# Machine-learning estimates (not simulated directly)

We ran ML-DFT (r2SCAN) on hexagonal Mg3Sn5Zn3 (P-62m, #189) and found that its smallest eigenvalue of the unscreened plasma frequency tensor is 5.0 eV.
When CrV(SbO4)2F2 (P-1) is calculated with ML-r²SCAN+U and HSE06, the highest polar LO phonon frequency is 958 cm⁻¹.
We ran ML-DFT (r2SCAN) on triclinic Sr4Ru2IO12 (P1, #1) and found that its Young's modulus E is 94 GPa.
When the point defect V_{P} in orthorhombic Zn2NbP3 (Cmc21, #36) is calculated with ML-DD-RSH-CAM (remark: further charges may be stable), the charge-state transition level (+/0) under the CBM is 0.6 eV.
We ran ML-PBE0, of the electrons alone, at long wavelengths on monoclinic SrAcScTiO6 (P21/m, #11) and found that its index of refraction is 2.1.
We ran ML-DFT (r2SCAN) on orthorhombic La2PdIrGe4 (Amm2, #38) and found that its absorptive part of the interband relative permittivity at 0.5 eV is 52.
We ran ML-PBE0, of the electrons alone, at long wavelengths on triclinic BaBrF5 (P-1, #2) and found that its birefringence is 0.20.
When hexagonal Sc3Yb2Al5Sn (P-6m2, #187) is calculated with ML-DFT (r2SCAN), the R at λ = 633 nm is 55 %.
When trigonal Na2HfI6 (P-31m, #162) is calculated with ML-r²SCAN+rVV10, the volume is 38 Å³ per atom.
We ran ML-DFT (r2SCAN) on tetragonal LaFeIn6 (P4/mmm, #123) and found that its σ_abs/V for a small spherical nanoparticle in water at λ = 400–700 nm is 11 μm²/μm³.
When Sr8MnBi5 (I-4) is calculated with ML-r²SCAN+rVV10, the atomization energy per atom with SOC is 3.0 eV/atom.
When hexagonal Zr3Sc3IrSe2 (P-62m, #189) is calculated with ML-DFT (r2SCAN), the transverse contraction ratio is 0.29.
We ran ML-DFT (r2SCAN) on tetragonal Nb2AuSn (I4/mmm, #139) and found that its D(EF) is 0.41 per eV per atom.
When Ca5Zn4Ag (P6/mmm) is calculated with ML-DFT (r2SCAN), the unscreened Drude plasma energy is 4.6 eV.
When tetragonal Sr2Ti2PtF17 (P4/m, #83) is calculated with ML-r²SCAN shifted to the HSE06 gap, the α_direct at λ = 589 nm is 0 per μm.
When monoclinic Y4Mg7Sn2B3 (P21/c, #14) is calculated with ML-DFT (r2SCAN), the absorptive part of the interband relative permittivity at 0.75 eV is 42.